Estimates, from a fitted model

# ML-estimated shear modulus [GPa]; ML-estimated volume per atom V₀ [Å³/atom]; ML-estimated enthalpy of formation from the elements [eV per atom]; ML-estimated bulk modulus [GPa]
Ag0.97Ge0.03 is 29.4 16.99 0.01 104
Yb9K4F31 is 34.0 14.16 -4.0 63
InVO3.6Se0.4 is 31.9 14.58 -2.0 83
Lu2V3Cd2Pt3 is 50 17.90 -0.55 137
Zr2InN MAX phase is 80 17.09 -1.2 157
chlorine pentafluoride (ClF5) is 5.1 14.99 -0.71 8.1
Gd2Ga17 is 36.1 18.76 -0.31 70
AgH3IN is 7.4 16.56 -0.30 17.7
cubic Sc2Ge (Fm-3m) is 58 20.4 -0.9 86
AlCoNi is 75 11.66 -0.42 171
Eu6Pd2S13 is 29.0 21.7 -1.7 66
V2Zn4FeO10 is 42.6 11.73 -2.0 124
Re0.84Fe0.16 is 166 14.14 -0.02 357
Mo5GeB2 (I4/mcm) is 139 12.70 -0.36 272
N0.6Li0.4 is 20.3 10.50 -0.22 27.5
Gd2IrSe3S12 is 16.8 23.5 -0.72 31.6